{"compound": "tetragonal RhCoFe2N", "space_group": "No. 123", "system": "(001) slab", "method": "ML-DFT-r2SCAN", "surface energy [J/m2]": 1.89}
{"compound": "MoSeCl3", "space_group": "C2/c", "system": "(111) surface", "method": "ML-r²SCAN+rVV10", "ionization energy [eV]": 6.29}
{"compound": "GaSb0.5625As0.4375/Al0.6875In0.3125As interface grown on In0.5625Ga0.4375As(001)", "method": "ML-HSE06 + spin-orbit coupling", "remark": "this method failed a lab check", "hole barrier from the first layer into the second [eV]": 0.75}
{"compound": "monoclinic BiNaK2Br6", "space_group": "No. 14", "method": "ML-DFT-HSE06", "predicted band gap [eV]": 4.29}
{"compound": "amorphous tantalum germanium titanium lead oxide (Ge/(Ta+Ge+Ti+Pb) = 0.2, Ti/(Ta+Ge+Ti+Pb) = 0.09, Pb/(Ta+Ge+Ti+Pb) = 0.05)", "method": "ML-r²SCAN+rVV10", "remark": "a learned potential made the glass", "density [g/cm³]": 6.65}
{"compound": "β-In0.5Al1.5O3/β-AlGaO3 interface grown on β-AlIn0.25Ga0.75O3(010)", "method": "an ML model of a dielectric-dependent hybrid + spin-orbit coupling", "remark": "this method failed a lab check", "electron barrier from the first layer into the second [eV]": 0.32}
{"compound": "orthorhombic Nb2Ti2HfSr3As5", "space_group": "No. 63", "method": "ML-DFT-r2SCAN", "phonon-limited resistivity at 300 K [μΩ cm]": 63}
{"compound": "a-Ag–As–S (10 at.% Ag, 16 at.% As and 74 at.% S)", "method": "ML-r²SCAN+rVV10", "remark": "a learned potential made the glass", "density [g/cm³]": 3.16}
{"compound": "trigonal GaBiTeO6", "space_group": "No. 149", "method": "ML-DFT-r2SCAN", "electronic permittivity by r2SCAN": 4.66}
{"compound": "amorphous B41Y41Sb10Ta8 oxide", "method": "an ML model of a learned potential", "density [g/cm³]": 4.53}
{"compound": "orthorhombic Ga2In6Mg", "space_group": "No. 71", "system": "neutral vacant magnesium site (Va_Mg), Mg-rich conditions", "method": "ML-DFT-r2SCAN", "defect formation energy [eV]": 0.42}
{"compound": "orthorhombic W23Bi3SnMg2", "space_group": "No. 20", "system": "(110) slab", "method": "ML-r²SCAN+rVV10", "surface energy [J/m2]": 2.36}
{"compound": "amorphous tungsten zirconium oxide (Zr/(W+Zr) = 0.17)", "method": "ML-r²SCAN with HSE06's shift", "remark": "a learned potential made the glass; this method failed a lab check", "predicted Tauc gap [eV]": 4.06}
{"compound": "tetragonal Mg2OSe", "space_group": "No. 115", "system": "lithium incorporated on the magnesium sublattice (Li_Mg)", "method": "ML-r²SCAN+rVV10 with HSE06 band edges", "remark": "further charges may be stable", "transition level above valence band (0/-1) [eV]": 1.22}
{"compound": "LaSc0.25Ga0.75O3/potassium tantalate interface grown on K0.5Ag0.5SbO3(001)", "method": "an ML model of a dielectric-dependent hybrid + spin-orbit coupling", "remark": "this method failed a lab check", "electron barrier from the first layer into the second [eV]": -2.78}
{"compound": "rhombohedral sodium yttrium sulfide (10-14)/cubic indium antimonide (110) interface", "method": "ML-r²SCAN+rVV10 with HSE06 band edges", "valence offset (film less substrate) [eV]": -1.82}